ML estimates for known or invented materials

Formula	Method	Result
junction between In₀.₃₁₂₅Ga₀.₆₈₇₅As and In₀.₄₃₇₅Al₀.₅₆₂₅As (substrate: GaAs(001))	ML-HSE06 + SOC	estimated energy gap of In₀.₄₃₇₅Al₀.₅₆₂₅As 1.64 eV
junction between InAs₀.₆₂₅Sb₀.₃₇₅ and In₀.₂₅Al₀.₇₅As₀.₆₈₇₅Sb₀.₃₁₂₅ (substrate: GaSb(001))	ML-HSE06 + SOC	estimated energy gap of In₀.₂₅Al₀.₇₅As₀.₆₈₇₅Sb₀.₃₁₂₅ 1.22 eV
junction between Si₀.₅₃₁₂₅Ge₀.₄₆₈₇₅ and Si₀.₂₅Ge₀.₇₅ (substrate: GaAs(110))	ML-HSE06 + SOC	estimated energy gap of Si₀.₂₅Ge₀.₇₅ 0.87 eV
junction between ZnS₀.₄₃₇₅Te₀.₅₆₂₅ and In₀.₅Al₀.₅As₀.₈₇₅Sb₀.₁₂₅ (substrate: InP(001))	ML-HSE06 + SOC	estimated energy gap of In₀.₅Al₀.₅As₀.₈₇₅Sb₀.₁₂₅ 1.20 eV
junction between InAs₀.₉₃₇₅Sb₀.₀₆₂₅ and InAs₀.₄₃₇₅P₀.₅₆₂₅ (substrate: InAs(110))	ML-HSE06 + SOC	estimated energy gap of InAs₀.₄₃₇₅P₀.₅₆₂₅ 0.638 eV
junction between Si₀.₇₈₁₂₅Ge₀.₂₁₈₇₅ and Si (substrate: Si₀.₇₅Ge₀.₂₅(001))	ML-HSE06 + SOC	estimated energy gap of Si 0.96 eV
junction between Al₀.₅Ga₀.₅As₀.₅P₀.₅ and AlAs (substrate: GaAs(001))	ML-HSE06 + SOC	estimated energy gap of AlAs 1.97 eV
Si0.5Ge0.5/Si0.03125Ge0.84375Sn0.125 on Si0.25Ge0.75(001)	ML-HSE06 + SOC	estimated energy gap of Si₀.₀₃₁₂₅Ge₀.₈₄₃₇₅Sn₀.₁₂₅ 0.367 eV
junction between Hg₀.₃₁₂₅Zn₀.₆₈₇₅S₀.₁₈₇₅Se₀.₈₁₂₅ and Ge (substrate: GaSb(001))	ML-HSE06 + SOC	estimated energy gap of Ge 0.156 eV
junction between Si₀.₆₈₇₅Ge₀.₁₈₇₅Sn₀.₁₂₅ and In₀.₁₈₇₅Al₀.₀₆₂₅Ga₀.₇₅As (substrate: AlAs₀.₆₈₇₅Sb₀.₃₁₂₅(001))	ML-HSE06 + SOC	estimated energy gap of In₀.₁₈₇₅Al₀.₀₆₂₅Ga₀.₇₅As 0.86 eV
junction between AlSb and In₀.₁₈₇₅Al₀.₈₁₂₅As₀.₂₅Sb₀.₇₅ (substrate: In₀.₃₇₅Al₀.₆₂₅As(001))	ML-HSE06 + SOC	estimated energy gap of In₀.₁₈₇₅Al₀.₈₁₂₅As₀.₂₅Sb₀.₇₅ 1.05 eV
junction between GaSb and In₀.₅₆₂₅Ga₀.₄₃₇₅As₀.₃₁₂₅P₀.₆₈₇₅ (substrate: GaAs(001))	ML-HSE06 + SOC	estimated energy gap of In₀.₅₆₂₅Ga₀.₄₃₇₅As₀.₃₁₂₅P₀.₆₈₇₅ 1.42 eV
In0.1875Ga0.8125As0.9375P0.0625/InP on Ge(110)	ML-HSE06 + SOC	estimated energy gap of InP 1.39 eV
junction between Mg₀.₃₁₂₅Zn₀.₆₈₇₅O and Cd₀.₀₆₂₅Zn₀.₉₃₇₅O (substrate: GaN(101̄0))	ML-HSE06 + SOC	estimated energy gap of Cd₀.₀₆₂₅Zn₀.₉₃₇₅O 2.30 eV
junction between Si₀.₉₃₇₅Sn₀.₀₆₂₅ and Ge (substrate: Si₀.₃₄₃₇₅Ge₀.₆₅₆₂₅(001))	ML-HSE06 + SOC	estimated energy gap of Ge 0.71 eV
junction between In₀.₆₈₇₅Ga₀.₃₁₂₅As₀.₅₆₂₅Sb₀.₄₃₇₅ and AlP₀.₄₃₇₅Sb₀.₅₆₂₅ (substrate: InP(001))	ML-HSE06 + SOC	estimated energy gap of AlP₀.₄₃₇₅Sb₀.₅₆₂₅ 1.38 eV
junction between InAs₀.₁₈₇₅P₀.₈₁₂₅ and Zn₀.₃₇₅Cd₀.₁₈₇₅Mg₀.₄₃₇₅S₀.₃₇₅Se₀.₆₂₅ (substrate: InP(001))	ML-HSE06 + SOC	estimated energy gap of Zn₀.₃₇₅Cd₀.₁₈₇₅Mg₀.₄₃₇₅S₀.₃₇₅Se₀.₆₂₅ 2.62 eV
junction between InAs₀.₂₅P₀.₇₅ and AlAs₀.₃₁₂₅Sb₀.₆₈₇₅ (substrate: GaAs₀.₉₃₇₅Sb₀.₀₆₂₅(001))	ML-HSE06 + SOC	estimated energy gap of AlAs₀.₃₁₂₅Sb₀.₆₈₇₅ 0.96 eV
junction between GaAs₀.₅₆₂₅Sb₀.₄₃₇₅ and In₀.₂₅Al₀.₇₅As (substrate: InP(001))	ML-HSE06 + SOC	estimated energy gap of In₀.₂₅Al₀.₇₅As 1.77 eV
junction between Al₀.₁₂₅Ga₀.₈₇₅P and AlAs (substrate: InP(110))	ML-HSE06 + SOC	estimated energy gap of AlAs 1.78 eV
junction between GaAs₀.₁₂₅Sb₀.₈₇₅ and InAs (substrate: InP(001))	ML-HSE06 + SOC	estimated energy gap of InAs 0.337 eV
junction between AlSb and Zn₀.₁₈₇₅Cd₀.₆₈₇₅Mg₀.₁₂₅Te (substrate: InP(001))	ML-HSE06 + SOC	estimated energy gap of Zn₀.₁₈₇₅Cd₀.₆₈₇₅Mg₀.₁₂₅Te 1.21 eV
junction between In₀.₅₆₂₅Al₀.₀₆₂₅Ga₀.₃₇₅As and In₀.₆₂₅Al₀.₃₇₅As₀.₈₇₅Sb₀.₁₂₅ (substrate: In₀.₈₇₅Al₀.₁₂₅As(001))	ML-HSE06 + SOC	estimated energy gap of In₀.₆₂₅Al₀.₃₇₅As₀.₈₇₅Sb₀.₁₂₅ 0.83 eV
junction between Al₀.₆₈₇₅Ga₀.₃₁₂₅P₀.₆₂₅Sb₀.₃₇₅ and AlP (substrate: In₀.₃₇₅Al₀.₆₂₅As(001))	ML-HSE06 + SOC	estimated energy gap of AlP 1.48 eV